These calculated values have been blurred a little, so none is exact

Formula  Symmetry  Case  Theory  Remark  Result
wurtzite GaN  -  phosphorus–scandium complex (P_N–Sc_Ga)  approximate hybrid DFT (HSE06)  -  binding energy Eb (EF = Ev + Eg/2, > 0 is attractive) -0.23 eV
monoclinic HfO₂  P2₁/c  barium–indium complex (Ba_Hf–In_Hf)  approximate hybrid DFT (HSE06)  the host may rearrange around Ba_Hf–In_Hf(0); the host may rearrange around Ba_Hf(+1); a lower state of Ba_Hf(+1) may be missing  binding energy Eb (Ba_Hf⁺ + In_Hf⁻ -> (Ba_Hf-In_Hf)⁰, > 0 is attractive) 1.37 eV
wurtzite AlN  P63mc  Be on Al's site next to Ge on Al's site  approximate hybrid DFT (HSE06)  -  binding energy Eb (EF = Ev + Eg/2, > 0 is attractive) 0.64 eV
ZB GaAs  -  copper–oxygen complex (Cu_Ga–O_As)  approximate hybrid DFT (HSE06)  -  binding energy Eb (neutral pair from neutral constituents, > 0 is attractive) 1.94 eV